Rough figures, taken from calculations and perturbed at random

Q: What does approximate HSE06 give for Ti on Hf's site next to a vacancy of Hf in monoclinic HfO2 (remark: the host may rearrange around Ti_Hf–v_Hf(-2); Ti_Hf–v_Hf can rearrange into a lower defect; the host may rearrange around v_Hf(-2))?
A: The pair binding energy (Ti_Hf(0) + v_Hf(-2) → Ti_Hf–v_Hf(-2)) is 0.41 eV.

Q: What does approximate HSE06 give for the nearest-neighbour configuration of the Al_In substitutional defect and Ga occupying one In site in cubic In2O3?
A: The energy of the +1/0 transition below the conduction band bottom is 1.71 eV.